Rough figures, taken from calculations and perturbed at random.

The approximate r²SCAN with HSE06 band edges result for the n-type Schottky barrier of NiZn/zinc telluride (110) (remark: this method failed its lab check) is about 0.98 eV.
In approximate r²SCAN+rVV10 with HSE06 band edges, the n-type Schottky barrier associated with 4H silicon carbide (10-10) covered by SrPd5(11-21) (remark: this method failed a lab check: a barrier's change between two metals on one substrate) is 1.8 eV.
For reference, the approximate r²SCAN with HSE06 band edges n-type Schottky barrier for YPt3 on GaAs(110) (remark: this method failed its lab check) is 0.44 eV.
What does approximate r²SCAN with HSE06 band edges give for the n-type Schottky barrier of LaC2 on ZnO(0001) (remark: this method failed its lab check)? about 0.1 eV.
We consider lanthanum oxyorthosilicate (10-1) covered by BaAg2(011) (remark: this method failed a lab check: a barrier's change between two metals on one substrate), for which the approximate r²SCAN+rVV10 with HSE06 band edges n-type Schottky barrier is 1.82 eV.
Within approximate r²SCAN+rVV10 with HSE06 band edges, the n-type Schottky barrier for indium arsenide (110) covered by Cu6Sn5(001) (remark: this method failed a lab check: a barrier's change between two metals on one substrate) comes to about -0.28 eV.
At the approximate r²SCAN+rVV10 with HSE06 band edges level, the n-type Schottky barrier for bismuth oxysulfide (021) covered by yttrium tetraboride (100) (remark: this method failed a lab check: a barrier's change between two metals on one substrate) is about -0.28 eV.
